zinc/H-terminated diamond(001) Schottky junction; ML-r²SCAN; interface energy E_int: 0.73 J m⁻²
Zr3Si2 on diamond(110); ML-r²SCAN; interface energy E_int: 3.69 J m⁻²
tungsten disilicide/AlGaAs2(110) Schottky junction; ML-r²SCAN; interface energy E_int: 1.97 J m⁻²
lanthanum monogermanide/aluminum nitride (0001) Schottky junction; ML-r²SCAN; interface energy E_int: 1.69 J m⁻²
iron germanide/InAlP2(001) Schottky junction; ML-r²SCAN; interface energy E_int: 1.41 J m⁻²
Sn4As3/beryllium telluride (001) Schottky junction; ML-r²SCAN; interface energy E_int: 0.48 J m⁻²
Ti3Pt5/zinc oxide (0001) Schottky junction; ML-r²SCAN; interface energy E_int: -0.60 J m⁻²
ScH2 on Ge(001); ML-r²SCAN; interface energy E_int: 0.58 J m⁻²
ScIr2 on β-Ga2O3(001); ML-r²SCAN; interface energy E_int: -0.68 J m⁻²
dicobalt silicide/aluminum nitride (0001) Schottky junction; ML-r²SCAN; interface energy E_int: 2.56 J m⁻²
Pt3Zn/diamond(111) Schottky junction; ML-r²SCAN; interface energy E_int: 3.65 J m⁻²
dihafnium silicide/H-terminated diamond(111) Schottky junction; ML-r²SCAN; interface energy E_int: 1.13 J m⁻²
LaCu2/silicon(001) Schottky junction, with N segregation; ML-r²SCAN; interface energy E_int: -0.69 J m⁻²
TaNi2/indium phosphide (001) Schottky junction; ML-r²SCAN; interface energy E_int: 0.49 J m⁻²
tungsten/zinc telluride (110) Schottky junction; ML-r²SCAN; interface energy E_int: 2.19 J m⁻²
Hf5Ge3/gallium nitride (10-10) Schottky junction; ML-r²SCAN; interface energy E_int: 0.57 J m⁻²